These calculated values have been blurred a little, so none is exact

We ran approximate HSE on the (C$_{\mathrm{O}}$ + S$_{\mathrm{O}}$) complex in alpha-quartz SiO$_{2}$ (P3$_{2}$21, No. 154) (remark: C_O–S_O(-2) has rearranged away from the named sites) and found that its binding energy for (C$_{\mathrm{O}}$-S$_{\mathrm{O}}$) (q = -2) formed from C$_{\mathrm{O}}$ (q = -2) + S$_{\mathrm{O}}$ (q = 0) (positive if bound) is 1.58 eV.
When the (Cl$_{\mathrm{O}}$ + Cu$_{\mathrm{Zn}}$) complex in ZnO is calculated with approximate HSE, the donor level (+1/0) above E$_{v}$ is 2.4 eV.
We ran approximate HSE on the (Ti$_{\mathrm{Si}}$ + O$_{\mathrm{i}}$) complex in 4H-SiC (P6$_{3}$mc, No. 186) and found that its transition level (0/-2) above E$_{v}$ is 2.7 eV.
When the (Ta$_{\mathrm{Hf}}$ + H$_{\mathrm{i}}$) complex in m-HfO$_{2}$ is calculated with approximate HSE, the binding energy for Fermi level at the host's own trapped hole's level (positive if bound) is -0.08 eV.
When Cl interstitial migration in corundum Al$_{2}$O$_{3}$ (R-3c, No. 167) (1+ charge state) is calculated with approximate r²SCAN, the migration energy (E$_{m}$) for three-dimensional transport is 1.65 eV.
We ran approximate HSE on the (Cd$_{\mathrm{Ga}}$ + Li$_{\mathrm{Ga}}$) complex in GaN and found that its triple acceptor level (-2/-3) above E$_{v}$ is 2.41 eV.
When As migration by the interstitial mechanism in InP (F-43m) (zinc-blende, charge +1) is calculated with approximate r²SCAN (remark: The lowest form's or the saddle's largest moves, in the smaller cell and then in HSE06, add up to over 0.8 Å, so HSE06's value is less sure), the migration energy (E$_{m}$) for three-dimensional transport is 0.89 eV.
When the (Ga$_{\mathrm{Zr}}$ + Si$_{\mathrm{Zr}}$) complex in baddeleyite (ZrO$_{2}$) is calculated with approximate HSE (remark: some electrons of Ga_Zr–Si_Zr(-3) may be the host's own; the host may rearrange around Ga_Zr–Si_Zr(-3)), the transition level (-1/-3) below E$_{c}$ is 0.5 eV.
We ran approximate HSE on the (F$_{\mathrm{O}}$ + Mg$_{\mathrm{Ti}}$) complex in anatase TiO$_{2}$ (remark: the host may rearrange around F_O–Mg_Ti(+1)) and found that its binding energy for (F$_{\mathrm{O}}$-Mg$_{\mathrm{Ti}}$) (q = +1) formed from F$_{\mathrm{O}}$ (q = +1) + Mg$_{\mathrm{Ti}}$ (q = 0) (positive if bound) is -0.01 eV.
When the (N$_{\mathrm{O}}$ + Si$_{\mathrm{Hf}}$) complex in monoclinic ordered Hf$_{0.5}$Zr$_{0.5}$O$_{2}$ (Pc, No. 7) (chemically ordered alloy) is calculated with approximate HSE, the binding energy for neutral pair from neutral constituents (positive if bound) is 0.43 eV.
We ran approximate HSE on N on O's site next to Si on Sc's site in cubic Sc2O3 (Ia-3) and found that its binding energy for (N$_{\mathrm{O}}$-Si$_{\mathrm{Sc}}$) (q = +5) formed from N$_{\mathrm{O}}$ (q = +4) + Si$_{\mathrm{Sc}}$ (q = +1) (positive if bound) is 0.2 eV.
We ran approximate HSE on the (Si$_{\mathrm{As}}$ + H$_{\mathrm{i}}$) complex in cubic BAs (F-43m, No. 216) and found that its binding energy for neutral pair from neutral constituents (positive if bound) is 2.14 eV.
We ran approximate HSE on Sn on In's site next to a vacancy of In in InGaZnO4 (P2/m) (an ordered alloy) and found that its binding energy for (Sn$_{\mathrm{In}}$-V$_{\mathrm{In}}$) (q = -1) formed from Sn$_{\mathrm{In}}$ (q = +1) + V$_{\mathrm{In}}$ (q = -2) (positive if bound) is 1.27 eV.
We ran approximate HSE on the (C$_{\mathrm{N}}$ + S$_{\mathrm{N}}$) complex in c-BN and found that its binding energy for (C$_{\mathrm{N}}$-S$_{\mathrm{N}}$) (q = 0) formed from C$_{\mathrm{N}}$ (q = -1) + S$_{\mathrm{N}}$ (q = +1) (positive if bound) is 0.78 eV.
We ran approximate HSE on the (P$_{\mathrm{Si}}$ + C$_{\mathrm{i}}$) complex in Si and found that its binding energy for (P$_{\mathrm{Si}}$-C$_{\mathrm{i}}$) (q = 0) formed from P$_{\mathrm{Si}}$ (q = +1) + C$_{\mathrm{i}}$ (q = -1) (positive if bound) is 1.52 eV.
We ran approximate HSE on the (F$_{\mathrm{O}}$ + V$_{\mathrm{O}}$) complex in bixbyite Y$_{2}$O$_{3}$ and found that its binding energy for neutral pair from neutral constituents (positive if bound) is -0.37 eV.